crystal & space group & case & theory & remark & result \\
\hline
Sr-Pd-Rh compound Sr$_{2}$PdRh$_{2}$ & Immm & - & ML-r2SCAN & - & plasma frequency ω$_{p}$ 3.9 eV \\
Mg$_{2}$La$_{2}$SeS$_{4}$ & P3m1 & - & ML-r2SCAN+rVV10 & - & estimated E$_{gap}$ 1.9 eV \\
Cs2Tl3TeO6 & C2/m & - & ML-HSE06 & - & estimated E$_{gap}$ 2.3 eV \\
R-3 In6WO12(12-3-1) on P-3m1 CaMg2N2(0001) & - & - & ML-r2SCAN+rVV10 & this method failed a lab check & work of separation W$_{sep}$ 1.7 J/m² \\
LiMn7Se8 & Fm-3m & (111) surface & ML-r2SCAN & - & surface formation energy 0.5 J/m² \\
film of Os(0001) on LaInO$_{3}$(010) (orthorhombic perovskite type) & - & - & ML-r2SCAN+rVV10 with HSE06 band edges & - & Φ$_{Bn}$ 1.8 eV \\
CaMnTi$_{2}$O$_{6}$ (calcium manganese titanium oxide) & R3 & - & ML-HSE06 & - & G 69 GPa \\
Mn-Sn compound MnSn$_{2}$ & Cmce & - & ML-r2SCAN & - & room-temperature resistivity 52 μΩ-cm \\
CaRhGeSi$_{2}$ & I4mm & - & ML-r2SCAN & - & plasma frequency ω$_{p}$ 4.5 eV \\
film of TiGa$_{3}$(101) on KCuO$_{2}$(110) & - & - & ML-r2SCAN+rVV10 & this method failed a lab check & work of separation W$_{sep}$ 2.6 J/m² \\
film of Ag(001) on Mo-terminated Mo$_{3}$Si(110) (A15 type) & - & - & ML-r2SCAN+rVV10 & this method failed a lab check & work of separation W$_{sep}$ 2.8 J/m² \\
SmNbO4 & P3 & N on O's site & ML-r2SCAN with HSE06 band edges & further charges may be stable; 4f levels left out & charge-state transition level (0/-1) referenced to the VBM 1.9 eV \\